Surrogate-model predictions

P63/mmc Zr(10-10) on Pm-3m VRh3(100) was studied in ML-estimated r2SCAN+rVV10, where its work per unit area to separate the interface into two free surfaces equals 5.08 J/m2. a Co₂AlSi₂(0001)/YB₂(101̄1) junction was studied in ML-estimated r2SCAN+rVV10, where its work per unit area to separate the interface into two free surfaces equals 2.46 J/m2.